Estimated by a model fitted to DFT

Q: What does ML-estimated HSE06 give for a phosphorus–nitrogen defect pair (P(O)–N(O)) in monoclinic ZrO2 (remark: shallow levels aren't counted)?
A: The transition level above valence band (+4/+2) is 2.47 eV.